# ML estimates for known or invented materials (not calculations)

TiMnFe$_{6}$WO$_{14}$ [P$\bar{3}$1c] by ML-HSE06 -> optical reflectivity at photon energies below E$_{g}$ 0.182
AgAlGeTe$_{4}$ [I$\bar{4}$] by ML-r2SCAN and r2SCAN+rVV10 -> optical reflectivity at photon energies below E$_{g}$ 0.271
ZnGa$_{2}$Te$_{4}$ [I$\bar{4}$] by ML-r2SCAN and r2SCAN+rVV10 -> optical reflectivity at photon energies below E$_{g}$ 0.252
GaPO$_{4}$ [Pnc2] by ML-r²SCAN -> optical reflectivity at photon energies below E$_{g}$ 0.0501
Mg$_{4}$Se$_{3}$O [Pm$\bar{3}$m] by ML-r²SCAN -> optical reflectivity at photon energies below E$_{g}$ 0.160
Ca3Hf3P2H2O13 [C2/m] by ML-HSE06 -> optical reflectivity at photon energies below E$_{g}$ 0.079
AgF6Si [P-1, #2] by ML-HSE06 -> optical reflectivity at photon energies below E$_{g}$ 0.0459
Eu$_{6}$BeV$_{8}$Bi$_{2}$O$_{38}$ [P$\bar{4}$m2] by ML-HSE06 -> optical reflectivity at photon energies below E$_{g}$ 0.114
AgCuGa$_{2}$Se$_{4}$ [I$\bar{4}$] by ML-r²SCAN -> optical reflectivity at photon energies below E$_{g}$ 0.250
BaNd2MgS5 [I4/mcm] by ML-r²SCAN -> optical reflectivity at photon energies below E$_{g}$ 0.178
Mg$_{2}$ZnN$_{2}$ [P3m1] by ML-r²SCAN -> optical reflectivity at photon energies below E$_{g}$ 0.174
Ga$_{2}$MgPtO$_{6}$ [P2$_{1}$/c] by ML-HSE06 -> optical reflectivity at photon energies below E$_{g}$ 0.125